Output of a DFT surrogate for materials that may not exist (not first-principles results)

With ML-r2SCAN, we obtain for Sr$_3$Sc$_2$Ti$_3$O$_{12}$ (Pnma) a predicted E$_g$ of 3.1 eV.

With ML-r2SCAN, we obtain for Sc$_{12}$Ni$_5$Ru (Immm) a bulk modulus B of 86 GPa.

With ML-r2SCAN, we obtain for amorphous AlYO$_x$N$_y$ (Al:Y = 89:11, O:N = 94:6) (remark: a learned potential made the glass) a static dielectric constant of 10.

With ML-r2SCAN with hybrid band edges, we obtain for amorphous Ta1O1.52N0.65 on Si3Ge (remark: a learned potential made the glass; this method failed a lab check) an E$_c$(Ta$_1$O$_{1.52}$N$_{0.65}$) - E$_c$(Si$_3$Ge) of 0.4 eV.

With ML-HSE06, we obtain for Mg$_2$SeS (Pmc2$_1$) a formation energy per atom of -1.5 eV atom⁻¹.

Calculations on Ba at the Mg position in MgZn$_2$S$_3$ (Imm2) with ML-r2SCAN with HSE06 band edges (remark: further charges may be stable) yield an ε(0/1-) − E$_v$ of 3.9 eV.

With ML-r2SCAN+rVV10, we obtain for amorphous In$_{0.59}$Al$_{0.26}$Zr$_{0.15}$O$_{1.575}$ (remark: a learned potential made the glass) a density ρ of 5.8 g/cc.

With ML-r2SCAN with HSE06 band edges, we obtain for a Si self-interstitial in Au$_2$SiSe$_3$ (Cc) (optimal growth conditions for forming the defect) (remark: further charges may be stable) a ΔH$_f$ (E$_F$ = E$_{VBM}$ + E$_g$/2) of 2.9 eV.

Calculations on Cu$_2$Zn$_6$Au (C2/m) with ML-r2SCAN yield a plasma energy of 7.9 eV.

With ML-PBEsol, we obtain for a (11$\bar{2}$0) slab of TiTa$_2$Mn$_2$B$_4$N$_3$ (P$\bar{6}$m2) a work function Φ of 4.5 eV.

Calculations on amorphous Bi85La15 oxide with ML-r2SCAN (remark: a learned potential made the glass) yield a static dielectric constant of 24.

Calculations on SrAs2 (P21/m) with ML-HSE06 yield a predicted E$_g$ of 0.0 eV.

With ML-HSE06 with spin–orbit coupling, we obtain for the SiGe (Ge fraction 0.90625)–SiGe (Ge fraction 0.3125) heterointerface grown on GaAs(001) (remark: this method failed a lab check) an E$_c$(Si$_{0.6875}$Ge$_{0.3125}$) - E$_c$(Si$_{0.09375}$Ge$_{0.90625}$) of -0.5 eV.

With an ML model of a dielectric-dependent hybrid with spin–orbit coupling, we obtain for the interface of NaSbO3 with BaSnO3, strained to BiAl0.25Sc0.75O3 (001) (remark: this method failed a lab check) an E$_c$(BaSnO$_3$) - E$_c$(NaSbO$_3$) of 0.6 eV.

Calculations on a (010) slab of MgAs$_2$O$_4$ (P4$_2$/mbc) with ML-r2SCAN+U+rVV10 yield a surface energy σ of 0.5 J/m^2.

Calculations on cubic RbMnF$_3$ (100) on tetragonal SrO$_2$ (001) with ML-r2SCAN+rVV10 with HSE06 band edges yield an E$_v$(RbMnF$_3$) - E$_v$(SrO$_2$) of -0.2 eV.